ML estimates for materials that may not exist (not simulated directly).

Formula, Symmetry, Case, Method, Remark, Result
a-Se45Sb35Ge20, -, -, ML-r²SCAN with HSE06's shift, a learned potential made the glass; this method failed a lab check, predicted Tauc gap 0.72 eV
LuSbO4, No. 12, at 300 K, ML-DFT (r2SCAN), -, isotopically pure lattice thermal conductivity 10.6 W/(m K)